Surrogate-model predictions

formula  method  work of separation [J/m²]
cubic CaO (100)/cubic PbS (100)  surrogate r²SCAN+rVV10  0.5
Fm-3m Pt(111) on Pm-3m MgAu(111)  surrogate r²SCAN+rVV10  2.92
tetragonal ZrO$_{2}$ (100)/trigonal Ge$_{2}$Sb$_{2}$Te$_{5}$ (0001)  surrogate r²SCAN+rVV10  0.47
hexagonal AlB$_{2}$ (0001)/AlB2-type YSi$_{2}$ (11$\bar{2}$0)  surrogate r²SCAN+rVV10  1.76